Approximate values from a learned model for real and hypothetical materials (not calculations)

| Formula | Space group | Theory | Interband ε2 (3 eV) |
|---|---|---|---|
| Sr-La-Fe-Ag compound Sr₂LaFe₄Ag₄ | P-4m2 | ML-r²SCAN | 8.4 |